Estimated by a model fitted to DFT

At the ML-predicted DFT-r2SCAN level, Zr migration by the interstitial mechanism in SiC in P63mc (4H, charge +2) shows a migration barrier of 2.36 eV.
According to estimated DFT-HSE06, tantalum substituting for hafnium next to the cobalt interstitial in monoclinic HfO2 in No. 14 (remark: shallow levels aren't counted) has a transition level above valence band (+4/+3) of 1.18 eV.
At the ML-DFT-HSE06 level, Ti on Ga's site next to interstitial N in beta-Ga2O3 in C2/m shows a binding energy (positive if they attract) (between neutral defects) of 1.75 eV.
At the estimated DFT-HSE06 level, fluorine substituting for nitrogen next to hafnium substituting for gallium in GaN shows a binding energy (positive if they attract) (Fermi level at mid-gap) of -1.07 eV.
According to ML-DFT-HSE06, germanium substituting for aluminum next to the fluorine interstitial in α-Al2O3 in No. 167 has a binding energy (positive if they attract) (Ge_Al(+1) + F_i(-1) → Ge_Al–F_i(0)) of 0.58 eV.